Estimates only: a machine-learned model predicted what each named method would give, and no value below is a calculation or measurement. Some random noise has been added.

Applied to Mo-ended Mo2B(001) (CuAl2 structure) coated with Sn(100), with 2.7 atoms/nm² of C at the boundary (remark: this method has passed no lab check, and failed one on pairs that react), ML-estimated r2SCAN+rVV10 gives the separation energy per unit area (after relaxation, impurity kept on the side that minimizes the energy) as about 2.6 J/m².
ML-estimated r2SCAN predicts the segregation energy for one Se atom in place of a host Si atom at the amorphous In0.8Nb0.2O1.7/Si(001) interface (remark: an idealized interface; a learned potential made the glass) to be -1.22 eV.
We report the ML-estimated HSE06 stepwise interstitial binding energy for the complex formed when an interstitial H atom joins a vacancy with three Sb on neighbouring lattice sites in Ge (remark: all defects neutral) as about 2.04 eV.
Question: For substitutional Ge on the Si site at the interface that Si(110) forms with WB (remark: an idealized interface), what is the dopant segregation energy in ML-estimated r2SCAN? Answer: -0.07 eV.
